Machine-learning estimates, not calculations

According to ML-HSE06, the Cu_i-K_i pair in wurtzite GaN has a binding energy of the +2 complex of -0.16 eV.